Task: estimate the ML-DFT (r2SCAN) result for Ca2MgBiSb (Cmc2_1, #36) (temperature: 300).
Answer: mean lattice thermal conductivity with one isotope of each element at 300 K by the Boltzmann equation in r2SCAN 1.46 W/(m K)

Task: estimate the ML model of a learned potential result for amorphous Te79Ge21.
Answer: density 5.38 g/cm³